According to ML-r2SCAN with HSE06's shift, amorphous Mg48Ge35Si17 oxide (remark: a learned potential made the glass; this method failed a lab check) has an estimated E_Tauc of 4.6 eV.
At the ML-r2SCAN with HSE06's shift level, amorphous Hf44Zr31Mg25 oxide (remark: a learned potential made the glass; this method failed a lab check) shows an estimated E_Tauc of 5.4 eV.
At the ML-r2SCAN with HSE06's shift level, amorphous Ge₅₀Sn₂₂Se₂₈ (remark: a learned potential made the glass; this method failed a lab check) shows an estimated E_Tauc of 0.4 eV.
According to ML-r2SCAN with HSE06's shift, amorphous Ga₂₃Si₃₆Te₁₆S₂₅ (remark: a learned potential made the glass; this method failed a lab check) has an estimated E_Tauc of 1.2 eV.
According to ML-r2SCAN with HSE06's shift, amorphous 50SiO₂–41GeO₂–9TiO₂ (mol%) (remark: a learned potential made the glass; this method failed a lab check) has an estimated E_Tauc of 5.3 eV.
At the ML-r2SCAN with HSE06's shift level, amorphous Zr57Hf43 oxynitride with 80% N (remark: a learned potential made the glass; this method failed a lab check) shows an estimated E_Tauc of 2.7 eV.
At the ML-r2SCAN with HSE06's shift level, amorphous As₆₆Ge₁₀S₁₉Se₅ (remark: a learned potential made the glass; this method failed a lab check) shows an estimated E_Tauc of 1.1 eV.
According to ML-r2SCAN with HSE06's shift, amorphous Hf59Mg34Zr7 oxynitride with 80% N (remark: a learned potential made the glass; this method failed a lab check) has an estimated E_Tauc of 3.0 eV.
According to ML-r2SCAN with HSE06's shift, amorphous Ti52Zr29Bi15Si4 oxide (remark: a learned potential made the glass; this method failed a lab check) has an estimated E_Tauc of 4.0 eV.
At the ML-r2SCAN with HSE06's shift level, amorphous 76.4HfO₂–18.8TiO₂–4.7Ta₂O₅ (mol%) (remark: a learned potential made the glass; this method failed a lab check) shows an estimated E_Tauc of 4.4 eV.
At the ML-r2SCAN with HSE06's shift level, amorphous Ti59Nb41 oxide (remark: a learned potential made the glass; this method failed a lab check) shows an estimated E_Tauc of 4.1 eV.
At the ML-r2SCAN with HSE06's shift level, amorphous 22.1Ta₂O₅–41.4TiO₂–20.7Al₂O₃–15.7SiO₂ (mol%) (remark: a learned potential made the glass; this method failed a lab check) shows an estimated E_Tauc of 4.4 eV.
According to ML-r2SCAN with HSE06's shift, amorphous 81.9HfO₂–6.4Lu₂O₃–11.7ZrO₂ (mol%) (remark: a learned potential made the glass; this method failed a lab check) has an estimated E_Tauc of 5.4 eV.
At the ML-r2SCAN with HSE06's shift level, amorphous Ge₂₅As₉Se₃₇Te₂₉ (remark: a learned potential made the glass; this method failed a lab check) shows an estimated E_Tauc of 1.0 eV.
At the ML-r2SCAN with HSE06's shift level, amorphous Mo55Ga41Li4 oxide (remark: a learned potential made the glass; this method failed a lab check) shows an estimated E_Tauc of 4.1 eV.
At the ML-r2SCAN with HSE06's shift level, amorphous Mg72B16Sc12 oxide (remark: a learned potential made the glass; this method failed a lab check) shows an estimated E_Tauc of 5.2 eV.
At the ML-r2SCAN with HSE06's shift level, amorphous 52.2SrO–31.1HfO₂–11.1Al₂O₃–5.6WO₃ (mol%) (remark: a learned potential made the glass; this method failed a lab check) shows an estimated E_Tauc of 4.9 eV.
At the ML-r2SCAN with HSE06's shift level, amorphous 57.4P₂O₅–36.1TiO₂–6.6Ta₂O₅ (mol%) (remark: a learned potential made the glass; this method failed a lab check) shows an estimated E_Tauc of 4.2 eV.
According to ML-r2SCAN with HSE06's shift, amorphous Zr₀.₉₂La₀.₀₈O₁.₂₈₄N₀.₄₅₁ (remark: a learned potential made the glass; this method failed a lab check) has an estimated E_Tauc of 3.5 eV.
At the ML-r2SCAN with HSE06's shift level, amorphous Hf₀.₆₇Mg₀.₂₉Al₀.₀₄O₁.₀₈₇N₀.₄₀₂ (remark: a learned potential made the glass; this method failed a lab check) shows an estimated E_Tauc of 3.9 eV.
At the ML-r2SCAN with HSE06's shift level, amorphous Y₀.₅₉Si₀.₂₃Zr₀.₁₈O₁.₅₃₂N₀.₁₁₅ (remark: a learned potential made the glass; this method failed a lab check) shows an estimated E_Tauc of 4.7 eV.
According to ML-r2SCAN with HSE06's shift, amorphous 54TiO₂–31ZrO₂–14.9La₂O₃ (mol%) (remark: a learned potential made the glass; this method failed a lab check) has an estimated E_Tauc of 4.4 eV.
According to ML-r2SCAN with HSE06's shift, amorphous Al₀.₇₄W₀.₂₆O₀.₉₀₆N₀.₆₅₆ (remark: a learned potential made the glass; this method failed a lab check) has an estimated E_Tauc of 3.6 eV.
At the ML-r2SCAN with HSE06's shift level, amorphous Al₂₀In₆₆Te₁₄ (remark: a learned potential made the glass; this method failed a lab check) shows an estimated E_Tauc of 0.8 eV.
According to ML-r2SCAN with HSE06's shift, amorphous Hf₀.₆₄La₀.₂₄Ge₀.₁₂O₁.₀₂N₀.₅₇₄ (remark: a learned potential made the glass; this method failed a lab check) has an estimated E_Tauc of 3.5 eV.
According to ML-r2SCAN with HSE06's shift, amorphous 44.8TiO₂–40.2SiO₂–14.9Al₂O₃ (mol%) (remark: a learned potential made the glass; this method failed a lab check) has an estimated E_Tauc of 4.4 eV.
At the ML-r2SCAN with HSE06's shift level, amorphous Al68Mg32 oxynitride with 63% N (remark: a learned potential made the glass; this method failed a lab check) shows an estimated E_Tauc of 3.7 eV.
At the ML-r2SCAN with HSE06's shift level, amorphous Al51Y28Hf21 oxide (remark: a learned potential made the glass; this method failed a lab check) shows an estimated E_Tauc of 5.8 eV.
According to ML-r2SCAN with HSE06's shift, amorphous 61MgO–28TeO₂–11HfO₂ (mol%) (remark: a learned potential made the glass; this method failed a lab check) has an estimated E_Tauc of 4.1 eV.
According to ML-r2SCAN with HSE06's shift, amorphous 87.6HfO₂–12.4Sc₂O₃ (mol%) (remark: a learned potential made the glass; this method failed a lab check) has an estimated E_Tauc of 5.5 eV.
According to ML-r2SCAN with HSE06's shift, amorphous Ge53Si28Te11Se8 (remark: a learned potential made the glass; this method failed a lab check) has an estimated E_Tauc of 0.6 eV.
At the ML-r2SCAN with HSE06's shift level, amorphous Ge26Se44Te30 (remark: a learned potential made the glass; this method failed a lab check) shows an estimated E_Tauc of 1.1 eV.